Estimated by a model fitted to DFT

zinc-blende gallium antimonide, Ba(Ga)–Si(Sb) by ML-HSE → E_bind for n-type limit, E_F = E_c (positive = bound) -0.05 eV